Estimated by a model fitted to DFT

When L12 HfIr3 (111) deposited on fcc Cu (110) is calculated with surrogate r²SCAN+rVV10, the interface separation energy is 3.94 J m-2.

We ran surrogate r²SCAN+rVV10 on Pm-3m YMg(110) on Fm-3m ScB12(111) and found that its interface separation energy is 4.7 J m-2.

We ran surrogate r²SCAN+rVV10 on tetragonal BaTiO3 (210) deposited on rhombohedral RbHoSe2 (10-14) and found that its interface separation energy is 1.34 J m-2.

When cubic ScPt3 (110) deposited on tetragonal TiH2 (101) is calculated with surrogate r²SCAN+rVV10, the interface separation energy is 3.5 J m-2.

When SiC (110) (F-43m) deposited on perovskite LaLuO3 (001) is calculated with surrogate r²SCAN+rVV10, the interface separation energy is 2.47 J m-2.

When cubic YPt3 (110) deposited on cubic Mg3NF3 (100) is calculated with surrogate r²SCAN+rVV10 (remark: this method failed a lab check: work of separation), the interface separation energy is 1.93 J m-2.

We ran surrogate r²SCAN+rVV10 on hcp Tl (0001) deposited on rhombohedral CsGeI3 (11-20) (remark: this method failed a lab check: work of separation) and found that its interface separation energy is 0.25 J m-2.

When bcc Na (110) deposited on rhombohedral Al2O3 (0001) is calculated with surrogate r²SCAN+rVV10 (remark: this method failed a lab check: work of separation), the interface separation energy is 1.34 J m-2.

We ran surrogate r²SCAN+rVV10 on the Ga2O3 (11−20) (corundum type)/In (101) interface (remark: this method failed a lab check: a work of adhesion's change between two substrates) and found that its work of interfacial separation per unit area is 0.79 J m-2.

When monoclinic HfSe3 (001) deposited on hexagonal LaSeF (10-10) is calculated with surrogate r²SCAN+rVV10, the interface separation energy is 0.26 J m-2.

When δ-ZnCl2 (100) deposited on cubic BeSe (111)A is calculated with surrogate r²SCAN+rVV10, the interface separation energy is 1.32 J m-2.

We ran surrogate r²SCAN+rVV10 on fcc Pd (111) deposited on cubic TaIr3 (111) and found that its interface separation energy is 5.02 J m-2.

When hexagonal WC (11-20) deposited on tetragonal Mo2B (101) is calculated with surrogate r²SCAN+rVV10, the interface separation energy is 5.25 J m-2.

We ran surrogate r²SCAN+rVV10 on tetragonal V8N (110) deposited on cubic PbS (100) (remark: this method failed a lab check: work of separation) and found that its interface separation energy is 3.06 J m-2.

When cubic ScPd3 (100) deposited on orthorhombic Pd3S (001) is calculated with surrogate r²SCAN+rVV10, the interface separation energy is 2.96 J m-2.

When cation-ordered rock-salt Li3NbO4 (110) deposited on tetragonal AlGaAs2 (100) [zincblende (110)] is calculated with surrogate r²SCAN+rVV10, the interface separation energy is 0.82 J m-2.